ML-r2SCAN+rVV10 predicts that amorphous Sb66Ba30Hf4 oxide (remark: a learned potential made the glass) has a density of 5.62 g/cm³. ML-r2SCAN+rVV10 gives amorphous Te67Pt23Mg10 oxide (remark: a learned potential made the glass) a density of 5.74 g/cm³. ML-r2SCAN+rVV10 gives amorphous Fe66Hf34 oxide (remark: a learned potential made the glass) a density of 7.06 g/cm³. ML-r2SCAN+rVV10 gives amorphous Si77Ba23 oxynitride with 34% N (remark: a learned potential made the glass) a density of 3.46 g/cm³. ML-r2SCAN+rVV10 predicts that amorphous Si63P37 oxynitride with 48% N (remark: a learned potential made the glass) has a density of 2.77 g/cm³. ML-r2SCAN+rVV10 gives amorphous Si61Mg26Pt13 oxynitride with 15% N (remark: a learned potential made the glass) a density of 3.46 g/cm³. ML-r2SCAN+rVV10 predicts that amorphous As–S (6 at.% As and 94 at.% S) (remark: a learned potential made the glass) has a density of 2.14 g/cm³. ML-r2SCAN+rVV10 gives amorphous B76K24 oxide (remark: a learned potential made the glass) a density of 2.13 g/cm³. ML-r2SCAN+rVV10 predicts that amorphous In–Al–Te–Se (13 at.% In, 10 at.% Al, 11 at.% Te and 66 at.% Se) (remark: a learned potential made the glass) has a density of 4.78 g/cm³. ML-r2SCAN+rVV10 gives amorphous TaNbBiOx (Ta:Nb:Bi = 50:37:13) (remark: a learned potential made the glass) a density of 6.39 g/cm³. ML-r2SCAN+rVV10 predicts that amorphous Ge–Si–Te (38 at.% Ge, 11 at.% Si and 51 at.% Te) (remark: a learned potential made the glass) has a density of 5.13 g/cm³. ML-r2SCAN+rVV10 predicts that amorphous Ge–As–S (30 at.% Ge, 28 at.% As and 42 at.% S) (remark: a learned potential made the glass) has a density of 3.66 g/cm³. ML-r2SCAN+rVV10 predicts that amorphous AlYPGeOx (Al:Y:P:Ge = 49:25:17:9) (remark: a learned potential made the glass) has a density of 3.71 g/cm³. ML-r2SCAN+rVV10 gives amorphous Si-Al-P-O-N (cation ratio Si:Al:P = 45:43:12, N/(N+O) = 0.38) (remark: a learned potential made the glass) a density of 2.88 g/cm³. ML-DFT-r2SCAN predicts that amorphous Ni–Fe–Zr–Ta (38 at.% Ni, 26 at.% Fe, 19 at.% Zr and 17 at.% Ta) (remark: a learned potential made the glass) has a density of 9.82 g/cm³. ML-r2SCAN+rVV10 predicts that amorphous In69Zn23Al8 oxide (remark: a learned potential made the glass) has a density of 6.40 g/cm³.